Surrogate-model predictions for materials that may not exist

[ML-DFT (r2SCAN)] melt-quenched amorphous Zn25.6Na16.5Zr8O49.9 (remark: a learned potential made the glass): static dielectric constant = 12.8
[ML-DFT (r2SCAN)] melt-quenched amorphous zirconium-phosphorus-nitrogen-hydrogen (47 at.% Zr, 19 at.% P, 24 at.% N and 10 at.% H, 2.811 g/cc) (remark: a learned potential made the glass): static dielectric constant = 18.7
[ML-DFT (r2SCAN)] amorphous Sb19Se81 (remark: a learned potential made the glass): static dielectric constant = 16.2
[ML-DFT (r2SCAN)] amorphous Al58Ti32Lu10 oxide (remark: a learned potential made the glass): static dielectric constant = 14.1
[ML-DFT (r2SCAN)] melt-quenched amorphous germanium-antimony-sulfur (37 at.% Ge, 42 at.% Sb and 21 at.% S) (remark: a learned potential made the glass): static dielectric constant = 31.0
[ML-DFT (r2SCAN)] melt-quenched amorphous In19.5Ga14.5Zn7.5O58.5 (remark: a learned potential made the glass): static dielectric constant = 14.2
[ML-DFT (r2SCAN)] melt-quenched amorphous germanium-antimony-selenium-sulfur (13 at.% Ge, 52 at.% Sb, 18 at.% Se and 17 at.% S) (remark: a learned potential made the glass): static dielectric constant = 30.4
[ML-DFT (r2SCAN)] amorphous Bi55W45 oxide (remark: a learned potential made the glass): static dielectric constant = 19.4
[ML-DFT (r2SCAN)] amorphous Sb39Se35Te26 (remark: a learned potential made the glass): static dielectric constant = 38.0
[ML-DFT (r2SCAN)] melt-quenched amorphous P27.9Sr1.2O70.9 (remark: a learned potential made the glass): static dielectric constant = 5.44
[ML-DFT (r2SCAN)] melt-quenched amorphous In21.2Y18.8O60 (remark: a learned potential made the glass): static dielectric constant = 17.3
[ML-DFT (r2SCAN)] a-(HfO2)0.626(SrO)0.349(Ta2O5)0.026 (remark: a learned potential made the glass): static dielectric constant = 16.1